Estimates, from a fitted model

ML-estimated thermal conductivity [W m⁻¹ K⁻¹]
Mn3Si2Se6 | 3.07
NaFeSO [P4/nmm] | 5.1
Sc4C3O12 | 6.3
SmGa12Fe4 | 9.3
Se2.8S0.2N3.71O0.22 | 1.61
NaMnSrO4 | 2.30
tetragonal GaNaS2 [No. 122] | 4.02
Yb0.95Sc0.05BO3 | 5.9
MgCaSiS4 | 1.93
Mg2Ge0.5Si0.5 | 4.09
orthorhombic CrLiSe2 [No. 33] | 1.68
Sr5MgS6 | 3.60
Tb3Co3Si2Au2O16 | 2.59
AlAs0.8N0.2 | 7.9
cubic Rb1.4K0.6O [No. 225] | 1.30
HAlTl2 | 21.8
B0.29In0.71P | 8.3
CuBiSe2 | 0.76
Cd0.61Ca0.39F2 | 2.56
ZnS0.97Te0.03 | 10.8
Sr1.008Mg0.984Fe0.005Ge0.003Zr1.94C0.06O6 | 3.24
Mg1.79Zn0.21Ge | 3.46
BaBeAl2O5 | 3.16
TbLiTe2 | 1.37